Approximate values from a learned model for materials that may not exist (not simulated directly):

crystal	method	remark	predicted Eg (Tauc) [eV]
amorphous zinc titanium oxide (Zn0.91Ti0.09O1.09)	ML-r²SCAN with HSE06's shift	a learned potential made the glass; this method failed a lab check	2.56
a-SiCaON (22.4 at.% Si, 21.5 at.% Ca, 35.9 at.% O and 20.2 at.% N)	ML-r²SCAN with HSE06's shift	a learned potential made the glass; this method failed a lab check	4.85